Estimates, from a fitted model

Columns: ML-estimated room-temperature thermal conductivity [W/(cm K)]; ML-estimated atomic volume [Å³ per atom]; ML-estimated linear thermal expansion coefficient [10⁻⁶/K]; ML-estimated bulk modulus [GPa]; ML-estimated Debye temperature Θ_D [K]
Sn$_{0.942}$Ga$_{0.0308}$In$_{0.0082}$S, 0.0117, 24.8, 15.0, 32.6, 221
HfCuO$_{3}$, 0.0406, 11.63, 5.8, 129, 393
Ag$_{5}$KO$_{3}$, 0.0104, 17.91, 17.1, 55, 176
Er2Lu2O21Si6Y2, 0.0406, 12.75, 3.4, 160, 501
BiSnK, 0.0198, 37.6, 23.2, 22.8, 154
TlHo$_{7}$Se$_{11}$, 0.0098, 26.1, 11.5, 61, 213
Pr2RhAlO6, 0.0356, 11.53, 8.8, 188, 498
BiBS$_{3}$, 0.0112, 21.3, 15.8, 30.3, 214
SrSb$_{2}$H$_{12}$, 0.0216, 14.01, 24.8, 11.9, 219
ZnLa$_{2}$O$_{4}$, 0.0271, 15.03, 11.7, 116, 381
BiTmO$_{3}$, 0.0150, 14.81, 10.1, 90, 289
HgGdO$_{2}$, 0.0281, 17.19, 9.7, 87, 211
Y$_{0.98}$Sc$_{0.02}$VO$_{4}$, 0.092, 13.26, 4.9, 134, 477
Al$_{0.2}$In$_{0.8}$S, 0.0190, 23.3, 15.1, 34.6, 220
Eu5O3, 0.0192, 23.2, 21.6, 51, 226
CoCl, 0.0385, 18.67, 22.9, 30.2, 216
Ge$_{6}$Cl$_{10}$O$_{7}$, 0.0218, 23.4, 21.7, 12.5, 192
CoBiS, 0.0330, 18.26, 12.2, 100, 289
Bi$_{2}$CaSr$_{2}$ [P$\bar{3}$m1, trigonal], 0.0129, 37.7, 17.3, 30.7, 176
Ga$_{3}$AsO$_{3}$ [Cm, monoclinic], 0.0396, 15.55, 7.0, 90, 366
Cr$_{6}$Mg$_{3}$Eu$_{2}$Nd$_{4}$S$_{20}$, 0.0119, 19.84, 10.5, 81, 331
Ba$_{2}$NCl, 0.0129, 27.5, 17.0, 43.2, 203
Ru$_{0.9}$Ir$_{0.1}$As$_{2}$ [Pnnm, orthorhombic], 0.114, 16.60, 8.3, 161, 446
AlTlTe$_{2}$, 0.0061, 30.8, 14.0, 23.0, 153